| Formula | Symmetry | Method | Fractional change in magnetic moment per fractional change in volume |
|---|---|---|---|
| tetragonal ZnMnIn₄Te₈ | No. 81 | ML-DFT (r2SCAN) | 0.07 |
| hexagonal Sc₆CuTe₂ | No. 189 | ML-DFT (r2SCAN) | 2.51 |
| tetragonal La₂RuIr₃Ge₄ | No. 115 | ML-DFT (r2SCAN) | 2.50 |
| CeCrNi3 | P63/mmc | ML-DFT (r2SCAN) | 1.49 |
| Y2Ru5Ga9 | I4/mmm | ML-DFT (r2SCAN) | 2.18 |
| Mn10CN3 | C2/c | ML-DFT (r2SCAN) | 0.94 |
| hexagonal Be₂Ru₃O₈ | No. 194 | ML-DFT (r2SCAN) | 0.66 |
| rhombohedral Y₂₁Al₂Ga₄Co₂₁Pt₆ | No. 166 | ML-DFT (r2SCAN) | 1.32 |
| orthorhombic Y₂Cu₂Al | No. 71 | ML-DFT (r2SCAN) | 0.29 |
| YScFeNi8Ru | P2/m | ML-DFT (r2SCAN) | 0.86 |
| Ti5TaCu4 | P4/mmm | ML-DFT (r2SCAN) | 1.53 |
| tetragonal Cu₈Bi₁₅Sb₂Rh₉ | No. 111 | ML-r2SCAN+rVV10 | 4.36 |
| tetragonal Ta₃WRu₂ | No. 123 | ML-DFT (r2SCAN) | 5.15 |
| Ba3CoN2F | P4/mmm | ML-DFT (r2SCAN) | 0.23 |
| cubic MgRuO₃ | No. 204 | ML-DFT (r2SCAN) | 0.36 |
| monoclinic S₆MgRu₂O₁₂ | No. 12 | ML-r2SCAN+U | 0.17 |
| cubic Sc₃Co₄In | No. 229 | ML-DFT (r2SCAN) | 2.26 |
| rhombohedral VInWO₆ | No. 148 | ML-r2SCAN+U | 0.16 |
| tetragonal TiCrIn₂GaPt₂ | No. 123 | ML-DFT (r2SCAN) | 0.99 |
| Fe2Sb4IrPt6Rh8 | Pmmm | ML-DFT (r2SCAN) | 0.42 |
| CuH9C8S2NF4 | C2/c | ML-r2SCAN+rVV10 | 0.03 |
| cubic Y₁₀Mn₁₃Li₁₈ | No. 217 | ML-DFT (r2SCAN) | 0.50 |
| tetragonal TiCrCu₄Al₂ | No. 123 | ML-DFT (r2SCAN) | 0.80 |
| triclinic BaMn₆F₁₂ | No. 1 | ML-DFT (r2SCAN) | 0.05 |